Crystal  Symmetry  System  Theory  Remark  Result
junction between Ga0.875In0.125As and In0.0625Al0.375Ga0.5625As, strained to In0.125Ga0.875P (110)  -  -  ML-HSE06 + SOC  this method failed a lab check  electron barrier from the first layer into the second 0.10 eV
junction between ZnSe0.125S0.875 and zinc sulfide, strained to GaP0.9375Sb0.0625 (110)  -  -  ML-HSE06 + SOC  this method failed a lab check  electron barrier from the first layer into the second 0.02 eV
ZrPt3/zinc oxide (10-10) interface  -  -  ML-r2SCAN meta-GGA  -  interface energy 0.54 J/m²
(031) Cs2BeSe2 surface  Ibam  -  ML-r2SCAN+rVV10  -  ionization energy 3.11 eV
BaZn2O3  Fdd2  -  ML-r2SCANh  -  energy of formation -2.05 eV/atom
Sc3Pd  C2/m  -  ML-DFT-LDA  -  bulk modulus 80 GPa
(100) CuScSnTe2Se surface  Cmcm  from the bulk band edges  ML-r2SCAN+rVV10  -  ionization energy 4.70 eV
Ca6SiO8  Fm-3m  -  ML-r2SCAN, quasi-harmonic to first order  -  mean linear thermal expansion at 300 K by r2SCAN 10.7 10⁻⁶/K
(0001) CaSiTeO6 surface  P312  from the bulk band edges  ML-HSE06 hybrid DFT  -  ionization energy 5.83 eV
SnMoTe4  I4_1md  -  ML-r2SCAN+U  without LO-TO splitting  top optical phonon 232 cm-1
Al24TiSi7C8N24  Cm  -  ML-r2SCAN meta-GGA  -  electronic permittivity by r2SCAN 4.96
α-Co2Si(001) on top of cubic zinc telluride (100)  -  -  ML-r2SCAN+rVV10 with HSE06 band edges  this method failed a lab check  electron barrier 1.57 eV